compound, functional, remark, result
GaSb0.5625P0.4375/In0.3125Ga0.6875As0.5P0.5 heterostructure (substrate: GaAs(001)), ML-HSE06 + spin-orbit coupling, this method failed a lab check, hole barrier from GaP0.4375Sb0.5625 into In0.3125Ga0.6875As0.5P0.5 0.7 eV
In0.25Ga0.75As0.3125Sb0.6875/GaSb0.5625As0.4375 heterostructure (substrate: InAs(001)), ML-HSE06 + spin-orbit coupling, this method failed a lab check, hole barrier from In0.25Ga0.75As0.3125Sb0.6875 into GaAs0.4375Sb0.5625 0.0 eV
In0.5Al0.375Ga0.125As/In0.6875Ga0.3125As0.5P0.5 heterostructure (substrate: In0.5625Ga0.4375As(001)), ML-HSE06 + spin-orbit coupling, this method failed a lab check, hole barrier from In0.5Al0.375Ga0.125As into In0.6875Ga0.3125As0.5P0.5 0.0 eV
AlAs/MgS0.8125Se0.125Te0.0625 on GaAs(001), ML-HSE06 + spin-orbit coupling, this method failed a lab check, hole barrier from AlAs into MgS0.8125Se0.125Te0.0625 1.4 eV